Output of a DFT surrogate

ML-r2SCAN with HSE06 band edges run on orthorhombic BeSnAsP (I2₁2₁2₁), Li replacing Be (LiBe), defect formation energy minimized over growth conditions (remark: further charges may be stable) finished: formation energy with Fermi level in mid gap = 0.66 eV
ML-r2SCAN+rVV10 with HSE06 band edges run on trigonal Ba₄Sn₄Se₅O₅ (P-3m1), P replacing Se (PSe), defect formation energy minimized over growth conditions (remark: further charges may be stable) finished: formation energy with Fermi level in mid gap = 1.72 eV